crystal; space group; functional; HSE06-calculated fluorine adsorption energy ΔE_F [eV]
Pd7Sb2Sn(103) slab; I4/mmm, no. 139; an ML model of the study of adsorption in HSE06 (starting from r²SCAN's structures); 0.07